Estimates from a network trained on simulations for possibly hypothetical materials

[ML-DFT-r2SCAN] Ba2Zn5Sn in #63: plasma frequency = 2.59 eV
[ML-DFT-r2SCAN] Hf2Co2SbAs in I-42d, (103) surface: surface energy = 2.09 J/m2
[ML-r2SCAN+rVV10] Pm-3m HoTl(111) on P4/nmm LaCuOS(001) (remark: this method failed a lab check): work of separation = 2.39 J/m²
[ML-DFT-r2SCAN] SrIrSi in P213, Ir and Si on each other's sites, charge: 0: energy to exchange two nearby atoms = 2.56 eV
[ML-DFT-r2SCAN] Sc3Nb2Si10Ni5 in #63, neutral missing nickel atom, Ni-rich conditions: formation energy = 1.76 eV
[ML-r2SCAN and r2SCAN+rVV10] WO2Br2 in Cc: electronic permittivity = 5.46
[ML-r2SCAN with hybrid band edges] amorphous Mg0.8Sc0.2O1.38N0.35–GaAs interface (remark: a learned potential made the glass; this method failed a lab check): electron barrier = 1.60 eV
[ML-r2SCAN+rVV10 with HSE06 band edges] Cr(110) on BaO-ended BaTiO3(001) (cubic perovskite structure): electron barrier = 0.37 eV